Machine-learning estimates, not calculations

{"formula": "Pm-3m YbPd(111) on Fm-3m Au(110)", "xc": "ML-predicted r²SCAN+rVV10", "ideal work of separation [J/m^2]": 2.92}
{"formula": "Im-3m Ta(110) on Pm-3m HoHg(110)", "xc": "ML-predicted r²SCAN+rVV10", "ideal work of separation [J/m^2]": 3.03}
{"formula": "Ca (001) bonded to HfC (001)", "xc": "ML-predicted r²SCAN+rVV10", "remark": "this method has passed no lab check, and failed one on pairs that react", "ideal work of separation [J/m^2]": 1.58}
{"formula": "Cu3Al (001) (Pmmn) deposited on Re (10-10) (P6_3/mmc)", "xc": "ML-predicted r²SCAN+rVV10", "ideal work of separation [J/m^2]": 3.73}
{"formula": "ScAl3 (100) (Pm-3m) deposited on LaCu2 (10-11) (P6/mmm)", "xc": "ML-predicted r²SCAN+rVV10", "ideal work of separation [J/m^2]": 2.55}
{"formula": "Be (0001) (P6_3/mmc) deposited on BaAl2O4 (0001) (P6_322)", "xc": "ML-predicted r²SCAN+rVV10", "remark": "this method failed a lab check: work of separation", "ideal work of separation [J/m^2]": 1.19}
{"formula": "CrCl3 (0001) (R-3) deposited on Li2Se (110) (Fm-3m)", "xc": "ML-predicted r²SCAN+rVV10", "ideal work of separation [J/m^2]": 0.19}
{"formula": "ThNi2 (10-11) (P6/mmm) deposited on Mo2C (111) (Pbcn)", "xc": "ML-predicted r²SCAN+rVV10", "ideal work of separation [J/m^2]": 3.72}
{"formula": "Pm-3m ScAl3(100) on I-42m Ag2ZnSnS4(001)", "xc": "ML-predicted r²SCAN+rVV10", "remark": "this method failed a lab check: work of separation", "ideal work of separation [J/m^2]": 1.44}
{"formula": "CuAu (001) (P4/mmm) deposited on W (100) (Im-3m)", "xc": "ML-predicted r²SCAN+rVV10", "ideal work of separation [J/m^2]": 4.52}
{"formula": "VN (100) (Fm-3m) deposited on ZrRh3 (111) (Pm-3m)", "xc": "ML-predicted r²SCAN+rVV10", "ideal work of separation [J/m^2]": 2.64}
{"formula": "TeO2 (110) (P4_12_12) deposited on YI3 (0001) (R-3)", "xc": "ML-predicted r²SCAN+rVV10", "ideal work of separation [J/m^2]": 0.21}